| Crystal | Symmetry | Method | Result |
|---|---|---|---|
| Ba2WO5 | No. 62 | ML-r2SCANh | electronic permittivity 4.0 |
| Be2Ge2As3P | No. 5 | ML-HSE06, on the structure from r2SCAN+rVV10 | electronic permittivity in HSE06 10 |
| CdTi2O5 | No. 63 | ML-DFT-HSE06 | electronic permittivity 4.3 |
| Zr10Ga8Pb4O35 | P63/mmc | ML-DFT-HSE06 | electronic permittivity 4.4 |
| Na2ScSbSe4 | No. 166 | ML-DFT-r2SCAN | electronic permittivity by r2SCAN 8 |
| AlCr2O3F6 | P-1 | ML-DFT-HSE06 | electronic permittivity 3.6 |
| double perovskite Sr2InSbO6 | - | ML-DFT-r2SCAN | electronic permittivity by r2SCAN 3.9 |
| ordered Mg0.5Cd0.5Te | No. 115 | ML-DFT-r2SCAN | electronic permittivity by r2SCAN 6.0 |
| SrLaIO6 | No. 163 | ML-DFT-r2SCAN | electronic permittivity by r2SCAN 3.4 |
| Ca2Co3O8 | No. 186 | ML-DFT-HSE06 | electronic permittivity 5.9 |
| Rb4Ag6SbTe2P3 | No. 2 | ML-DFT-HSE06 | electronic permittivity 7.0 |
| Ba3NiON2 | No. 123 | ML-r2SCAN and PBEsol+U | electronic permittivity 6.8 |
| NaCuRhF6 | No. 102 | ML-DFT-HSE06 | electronic permittivity 2.6 |
| KMg3TlSe4 | No. 72 | ML-DFT-r2SCAN | electronic permittivity by r2SCAN 4.9 |
| KGdPdO3 | No. 12 | ML-DFT-HSE06 | electronic permittivity 4.4 |
| PaTaO5 | No. 15 | ML-DFT-HSE06 | electronic permittivity 4.5 |